According to ML-r²SCAN, the (101) facet of tetragonal PbF₄ [I4₁/amd, #141] (from the bulk band edges) has an ionization potential of 10.75 eV.
At the ML-HSE level, the (011) surface of Rb2PdSe2 [Immm] (from the bulk band edges) shows an ionization potential of 3.69 eV.
According to ML-HSE, the (100) facet of monoclinic AgSiO(AsO₄) [C2/c, #15] (from the bulk band edges) has an ionization potential of 7.21 eV.
According to ML-HSE, the (211) facet of tetragonal CuBe₂BS₄ [I4̄, #82] (from the bulk band edges) has an ionization potential of 6.46 eV.
At the ML-r2SCAN+rVV10 level, the (120) facet of monoclinic C₁₁H₁₆N₆O₆ [P2₁, #4] (from the bulk band edges) shows an ionization potential of 5.93 eV.
According to ML-r²SCAN, the (110) surface of Be2B2PN5 [C2] (from the bulk band edges) has an ionization potential of 6.88 eV.
At the ML-HSE level, the (110) facet of triclinic C₁₀H₁₇N₇O₂ [P1̄, #2] (from the bulk band edges) shows an ionization potential of 6.28 eV.
At the ML-r²SCAN level, the (011̄5) facet of rhombohedral ScYN₂ [R3̄m, #166] (from the bulk band edges) shows an ionization potential of 3.17 eV.
According to ML-r²SCAN, the (100) facet of monoclinic TlFe₂S₃ [P2₁/m, #11] (from the bulk band edges) has an ionization potential of 5.31 eV.
According to ML-HSE, the (301) facet of tetragonal AgMgInF₆ [P4₂nm, #102] (from the bulk band edges) has an ionization potential of 7.99 eV.
At the ML-HSE level, the (010) facet of orthorhombic Al₃IBr₂O₃ [Pca2₁, #29] (from the bulk band edges) shows an ionization potential of 7.40 eV.
According to ML-r²SCAN, the (11-20) surface of Ac6SO12 [R-3] (from the bulk band edges) has an ionization potential of 3.52 eV.
According to ML-r2SCAN+rVV10, the (100) facet of monoclinic SnSeS [P2₁/c, #14] (from the bulk band edges) has an ionization potential of 6.34 eV.
According to ML-HSE, the (001) surface of Zr2TiGeO8 [P2] (from the bulk band edges) has an ionization potential of 8.81 eV.
At the ML-r²SCAN level, the (110) facet of orthorhombic NiCo₃O₈ [Pmn2₁, #31] (from the bulk band edges) shows an ionization potential of 7.24 eV.
At the ML-HSE level, the (021) facet of monoclinic CsTl₃Se₂ [C2/m, #12] (from the bulk band edges) shows an ionization potential of 3.67 eV.
At the ML-HSE level, the (0001) facet of rhombohedral Al₂GaSbAs₂F₁₈ [R3̄, #148] (from the bulk band edges) shows an ionization potential of 8.66 eV.
At the ML-HSE level, the (001) facet of triclinic Ca₃MgWC₃O₁₃ [P1̄, #2] (from the bulk band edges) shows an ionization potential of 7.95 eV.
At the ML-HSE level, the (101) surface of Si3As2S3 [P21/c] (from the bulk band edges) shows an ionization potential of 6.27 eV.
According to ML-r2SCAN+U, the (110) surface of CdNb2O6 [Pbcn] (from the bulk band edges) has an ionization potential of 7.62 eV.
At the ML-HSE level, the (100) facet of ReO3-type ScF₃ (from the bulk band edges) shows an ionization potential of 12.06 eV.
At the ML-HSE level, the (10-10) surface of SiO2 [P63/mmc] (from the bulk band edges) shows an ionization potential of 10.00 eV.
According to ML-r2SCAN+rVV10, the (011̄1) facet of trigonal PbAl₂Ge₂O₈ [P3̄, #147] (from the bulk band edges) has an ionization potential of 7.62 eV.
At the ML-r2SCAN+rVV10 level, the (001) facet of monoclinic Tl₃Mg₂PaSe₆ [C2/m, #12] (from the bulk band edges) shows an ionization potential of 4.27 eV.
According to ML-HSE, the (101) surface of TlAgZn2As2S6 [I-42m] (from the bulk band edges) has an ionization potential of 6.07 eV.
At the ML-r²SCAN level, the (001) surface of Hf3Mg2SiO9 [P21212] (from the bulk band edges) shows an ionization potential of 4.44 eV.
At the ML-HSE level, the (110) facet of monoclinic CuO₂ [C2/c, #15] (from the bulk band edges) shows an ionization potential of 7.62 eV.
According to ML-r2SCAN+rVV10, the (0001) facet of trigonal MnZr₂S₆ [P3̄m1, #164] (from the bulk band edges) has an ionization potential of 6.38 eV.
According to ML-HSE, the (100) facet of monoclinic Tl₂Cu(SeO₃)₂ [C2/m, #12] (from the bulk band edges) has an ionization potential of 6.07 eV.
According to ML-HSE, the (112̄6) facet of rhombohedral CaGeO₃ [R3̄, #148] (from the bulk band edges) has an ionization potential of 7.53 eV.
At the ML-r²SCAN level, the (010) surface of InGa5TeS9 [Pc] (from the bulk band edges) shows an ionization potential of 6.13 eV.
At the ML-HSE level, the (10-11) surface of HTbSe2 [R-3m] (from the bulk band edges) (remark: 4f levels left out) shows an ionization potential of 6.04 eV.